formula & space group & case & theory & remark & result \\
\hline
spinel ZnCr$_{2}$O$_{4}$(100) grown on cubic AlP(110) & - & - & ML-r²SCAN+rVV10 with HSE06 band edges & - & VBO (ZnCr$_{2}$O$_{4}$ relative to AlP) -1.23 eV \\
Pd(111) coating on X2 oxyorthosilicate-type Y$_{2}$SiO$_{5}$(−111) & - & - & ML-r²SCAN+rVV10 with HSE06 band edges & - & E$_{c}$ − E$_{F}$ at the interface 3.69 eV \\
MgTe$_{2}$ & Pa-3 & F-for-Te substitution & ML-r²SCAN+rVV10 with HSE06 band edges & further charges may be stable & trap level E$_{t}$ − E$_{v}$ (+/0) 0.14 eV \\
Cu$_{2}$Se$_{3}$(001) surface & C2/m & - & ML-r²SCAN+rVV10 & - & work function Φ 5.19 eV \\
Zr$_{2}$Al$_{2}$In$_{5}$Re & P6$_{3}$mc & - & ML-r²SCAN & - & plasma energy ħω_p 2.77 eV \\
KRaAs & Pnma & - & ML-r²SCAN+rVV10 & - & ΔE$_{f}$ -0.92 eV per atom \\
PtPb$_{4}$/GaN(0001) Schottky contact & - & - & ML-r²SCAN with HSE06 band edges & this method failed a lab check & E$_{c}$ − E$_{F}$ at the interface 0.81 eV \\
BaNiPdSb$_{2}$ & I-4m2 & - & ML-r²SCAN & - & predicted bandgap 0.00 eV \\
Ag16Cu8PtO4(AsO4)7 & P1 & - & ML-r²SCAN & - & shear modulus 17.3 GPa \\
CaY2Si2O8 & Cc & - & ML-r²SCAN & without LO-TO splitting & highest-frequency Γ mode without LO–TO splitting 1015 cm-1 \\
Sb$_{4}$FeSc$_{7}$O$_{18}$ & P2 & - & ML-HSE06 & - & predicted bandgap 2.82 eV \\
β-KBiS$_{2}$(11-20) on orthorhombic NiSi(001) & - & - & ML-r²SCAN+rVV10 & this method failed a lab check & interface separation energy 1.38 J m⁻² \\
SnB$_{5}$O$_{7}$F$_{3}$ & Cmc2$_{1}$ & - & ML-r²SCAN & without LO-TO splitting & highest-frequency Γ mode without LO–TO splitting 1438 cm-1 \\
CaFe$_{6}$In & P-6m2 & - & ML-r²SCAN & - & B$_{0}$ 93 GPa \\
Pt(001) coating on δ-MoN-type MoN(10−10) & - & - & ML-r²SCAN+rVV10 & this method failed a lab check & work of interfacial separation per unit area 3.27 J m⁻² \\
Sb & R-3m & dilute Ge solute & ML-r²SCAN+rVV10 & - & enthalpy of solution from the pure element 0.27 eV \\